Neural-network predictions for materials that may not exist (not simulated directly).

ML-DFT (r2SCAN) run on Ba2Pd3Ga (#63) finished: resistivity times mean free path along best axis = 19 ×10⁻¹⁶ Ω m²
ML-r2SCAN+rVV10 and r2SCAN run on Na2Se3 (Cm) finished: hole Frohlich coupling = 1.9
ML-DFT (r2SCAN) run on BaZnSi3O8 (P-1) finished: distance to the next conduction band = 1.7 eV
ML-DFT (r2SCAN) run on TiGdB4C4 (#127) finished: magnetisation = 0.01 T